| Compound | Space group | Method | m_h* [m₀] |
|---|---|---|---|
| Mg4Ti3O10 | C2 | ML-HSE06 hybrid DFT | 4 |